These calculated values have been blurred a little, so none is exact.

Modelling the tetragonal Ba2HfS4(101)/rhombohedral LiTaO3(11-20) interface with approximate r2SCAN+rVV10 with HSE06 band edges, one finds that the conduction offset (film less substrate) is about -0.70 eV.
We consider an Y–Y defect pair (Y(Sn)–Y(Sn)) in alpha-SnO (P4/nmm), for which the approximate r2SCAN metastable transition level above valence band (+2/+1) is 0.3 eV.
The approximate r2SCAN with hybrid band edges value of the electron barrier for the a-GeSiO4/4H-SiC insulator-semiconductor interface (remark: a learned potential made the glass; this method failed a lab check: barrier for electrons) is 1.52 eV.
The binding energy (positive if they attract) (between neutral defects) that approximate HSE06 assigns to a Ti–vacancy defect pair (Ti(Hf)–v(Hf)) in hafnon (HfSiO4) is 0.28 eV.
For the 2D heterostructure MgCl2/SnSe2 (remark: this method failed a lab check: barrier for holes), the approximate r2SCAN+rVV10 with HSE06 band edges hole barrier from the lower sheet into the upper is about 2.63 eV.
Next is diffusion of interstitial Zn in hexagonal La2O3 (P-3m1, net charge 0), where approximate r2SCAN puts the migration barrier (within the (0 0 1) plane) at about 1.34 eV.
Question: For substitutional P on Si site 2 (2 Ge and 2 Si neighbors) in layer 2 of the a-Ti0.50(Si,Ge)0.50/Si0.5Ge0.5 interface (sample 12), what is the segregation energy from the bulk in approximate HSE06+SOC? Answer: about -0.58 eV.
Note that the approximate PBE0 binding energy (positive if they attract) (N_O(+3) + Si_Hf(0) → N_O–Si_Hf(+3)) for a N–Si defect pair (N(O)–Si(Hf)) in HfZrO4 (Pc, modeled as an ordered alloy) is 1.76 eV.
